Pt(Re) alloy at 550 K / ML-r2SCAN meta-GGA / grain boundary segregation free energy -0.01 eV
Mo(Zr) alloy at 650 K / ML-r2SCAN meta-GGA / grain boundary segregation free energy -0.61 eV
Ru(P) alloy at 550 K / ML-r2SCAN meta-GGA / grain boundary segregation free energy -1.42 eV
Pd(Y) alloy at 650 K / ML-r2SCAN meta-GGA / grain boundary segregation free energy -0.43 eV